Estimated by a model fitted to DFT

With surrogate hybrid DFT (HSE06), we obtain for interstitial H next to interstitial N in HfO2 (Pca21) a binding energy (positive if they attract) (H_i(+1) + N_i(+2) → H_i–N_i(+3)) of -0.12 eV. Calculations on the silicon-phosphorus pair (Si_{Sn}–P_{O}) in rutile SnO₂ (P4₂/mnm) with ML-estimated hybrid DFT (HSE06) (remark: shallow levels aren't counted) yield a transition level above valence band (+3/+1) of 1.88 eV. Calculations on the oxygen-calcium pair (Oᵢ–Ca_{In}) in cubic In₂O₃ with ML-predicted hybrid DFT (HSE06) (remark: shallow levels aren't counted) yield a transition level below conduction band (+2/+1) of 2.42 eV. Calculations on the iodine-fluorine pair (I_{O}–F_{O}) in MgO with ML-hybrid DFT (HSE06) (remark: shallow levels aren't counted) yield a transition level above valence band (+3/+2) of 0.12 eV. With estimated hybrid DFT (HSE06), we obtain for S on C's site next to interstitial F in C (Fd-3m) a binding energy (positive if they attract) (S_C(+2) + F_i(-1) → S_C–F_i(+1)) of 2.75 eV. With ML-hybrid DFT (HSE06), we obtain for the carbon-arsenic pair (Cᵢ–As_{Ge}) in Ge a binding energy (positive if they attract) (between neutral defects) of 0.71 eV. With ML-estimated hybrid DFT (HSE06), we obtain for the vanadium interstitial neighboring vanadium on a lattice site in Si a binding energy (positive if they attract) (between neutral defects) of 1.5 eV. Calculations on the potassium-gallium pair (Kᵢ–Ga_{Ti}) in rutile TiO₂ (P4₂/mnm) with surrogate hybrid DFT (HSE06) yield a binding energy (positive if they attract) (Ga_Ti(-1) + K_i(+1) → Ga_Ti–K_i(0)) of 0.19 eV.